## GaN covered by a-Ho0.9Ge0.1O1.55
ML-r²SCAN with hybrid band edges results
remark: a learned potential made the glass; this method failed a lab check; 4f levels left out
conduction band offset (CBO, Ho0.9Ge0.1O1.55 minus GaN): 1.36 eV